Estimates for ideal, clean interfaces

At the ML-predicted r²SCAN+rVV10 level, Ag(001) bonded to ZrO2(210) (polar orthorhombic hafnia structure) (remark: this method failed a lab check: a work of adhesion's change between two substrates) shows a work of separation of 0.85 J/m^2.
According to ML-predicted r²SCAN+rVV10, a β-Co(100)/Cu2ZnSiS4(010) junction (remark: this method failed a lab check: work of separation) has a work of separation of 1.39 J/m^2.
At the ML-predicted r²SCAN+rVV10 level, a BaAg2(112)/TaRu(110) junction shows a work of separation of 2.32 J/m^2.
At the ML-predicted r²SCAN+rVV10 level, a Ti2AlN(0001)/YbSi2(11-20) junction shows a work of separation of 3.2 J/m^2.
According to ML-predicted r²SCAN+rVV10, a BaSiO3(001)/SrAl4O7(100) junction has a work of separation of 1.12 J/m^2.
At the ML-predicted r²SCAN+rVV10 level, a ScNi2(110)/V(110) junction shows a work of separation of 4.69 J/m^2.
According to ML-predicted r²SCAN+rVV10, a Pd(100)/MgPSe3(0001) junction (remark: this method failed a lab check: work of separation) has a work of separation of 1.4 J/m^2.
At the ML-predicted r²SCAN+rVV10 level, an Ag(100)/Rb2Se3(110) junction (remark: this method failed a lab check: work of separation) shows a work of separation of 0.7 J/m^2.